Surrogate-model predictions

Within ML-predicted HSE06, a Mn interstitial paired with a N interstitial in HfZrO4 (Pc, #7) (ordered alloy) (remark: shallow levels aren't counted) is found to have a transition level above valence band (+2/+1) of 2.38 eV.

As on Si's site next to interstitial Mn in 4H-SiC (P63mc) was studied in ML-predicted HSE06 (remark: shallow levels aren't counted), where its transition level above valence band (+2/+1) equals 1.52 eV.

Within ML-estimated HSE06, a Te-for-O substitution paired with a Li interstitial in monoclinic ZrO2 (P21/c, #14) is found to have a binding energy (positive if they attract) (Te_O(0) + Li_i(-1) → Te_O–Li_i(-1)) of 0.69 eV.

A Fe-for-Al substitution paired with a Hf-for-Al substitution in wurtzite AlN (P63mc, #186) was studied in ML-predicted HSE06, where its binding energy (positive if they attract) (Fe_Al(0) + Hf_Al(+1) → Fe_Al–Hf_Al(+1)) equals 0.09 eV.

Within estimated HSE06, a N-for-As substitution paired with a F interstitial in zinc-blende GaAs (F-43m, #216) is found to have a binding energy (positive if they attract) (between neutral defects) of 0.49 eV.

Within surrogate r²SCAN, Co migration by the interstitial mechanism in GeO2 (P3121) (α-quartz, charge +3) is found to have a migration barrier of 0.62 eV.

Within surrogate HSE06, an O-for-N substitution paired with a Cr interstitial in hexagonal BN is found to have a binding energy (positive if they attract) (O_N(0) + Cr_i(-1) → O_N–Cr_i(-1)) of 1.97 eV.

As_{i} migration in zinc-blende ZnS (q=+1) was studied in ML-predicted r²SCAN, where its migration barrier equals 0.76 eV.

Within ML-estimated HSE06, a Br-for-O substitution paired with an O-site vacancy in ferroelectric orthorhombic HfO2 (remark: shallow levels aren't counted) is found to have a transition level above valence band (+1/-1) of 5.03 eV.

Within ML-estimated HSE06, a Cu interstitial paired with a Cu interstitial in diamond-cubic Ge (Fd-3m, #227) is found to have a binding energy (positive if they attract) (between neutral defects) of 0.05 eV.

A Li-for-Ga substitution paired with a H interstitial in zinc-blende GaSb (F-43m, #216) was studied in ML-estimated HSE06, where its binding energy (positive if they attract) (Li_Ga(-2) + H_i(+1) → Li_Ga–H_i(-1)) equals 0.89 eV.

Within ML-HSE06, an Y-for-Al substitution paired with a Ni interstitial in alpha-Al2O3 (R-3c, #167) is found to have a binding energy (positive if they attract) (Y_Al(0) + Ni_i(+3) → Y_Al–Ni_i(+3)) of 0.31 eV.

Al on Hf's site next to B on Si's site in HfSiO4 (I41/amd) was studied in estimated HSE06, where its binding energy (positive if they attract) (Fermi level at mid-gap) equals -0.34 eV.

Within surrogate HSE06, N on O's site next to Si on In's site in InGaZnO4 (P2/m) (an ordered alloy) is found to have a binding energy (positive if they attract) (Fermi level at mid-gap) of 0.12 eV.

Within ML-r²SCAN, migration of the Na_{La}–V_{La} pair in hexagonal La2O3 (q=-5) is found to have a migration barrier of 1.67 eV.

Within estimated HSE06, Al_{i} migration in diamond-cubic C (q=-1) is found to have a migration barrier of 3.22 eV.

A Cl-for-As substitution paired with a N-for-As substitution in cubic BAs (F-43m, #216) was studied in ML-HSE06 (remark: shallow levels aren't counted), where its transition level above valence band (+2/+1) equals 0.48 eV.

Substitutional Al paired with substitutional Zn in diamond cubic Si (Fd-3m, #227) was studied in surrogate HSE06 (remark: shallow levels aren't counted), where its transition level above valence band (0/-1) equals 0.28 eV.

Within ML-estimated r²SCAN, Ni migration by the interstitial mechanism in GaN (P63mc) (wurtzite, charge +3) is found to have a migration barrier of 1.36 eV.

Within ML-HSE06, a Be-for-Al substitution paired with a Ti-for-Al substitution in zinc-blende AlAs (F-43m, #216) is found to have a binding energy (positive if they attract) (between neutral defects) of 1.4 eV.

A Ti-for-Be substitution paired with a Ti-for-Be substitution in wurtzite BeO (P63mc, #186) was studied in estimated HSE06 (remark: shallow levels aren't counted), where its transition level below conduction band (0/-1) equals 1.37 eV.

An Al-for-Si substitution paired with a Br-for-O substitution in α-quartz SiO2 was studied in estimated HSE06, where its binding energy (positive if they attract) (Al_Si(+1) + Br_O(+1) → Al_Si–Br_O(+2)) equals 1.13 eV.

Within ML-predicted HSE06, a S-for-O substitution paired with a Sn-for-Zn substitution in wurtzite ZnO (P63mc, #186) is found to have a binding energy (positive if they attract) (S_O(0) + Sn_Zn(+1) → S_O–Sn_Zn(+1)) of -0.08 eV.

An In-for-Si substitution paired with a Sn-for-Si substitution in zircon (ZrSiO4) was studied in ML-predicted HSE06, where its binding energy (positive if they attract) (between neutral defects) equals 0.01 eV.